ML estimates for possibly hypothetical materials (not simulated directly).

With ML-r2SCAN, we obtain for C9H13Cl2N3O4PtS (space group P-1) a total (electronic + ionic) dielectric constant of 4.37.
With ML-HSE06 with spin–orbit coupling, we obtain for a Mg0.0625Cd0.125Zn0.8125O/InxGa1−xN (x = 0.125) heterostructure, strained to ZnO (0001) (remark: this method failed a lab check) a valence band offset ΔEv (positive if lower in In0.125Ga0.875N) of -0.04 eV.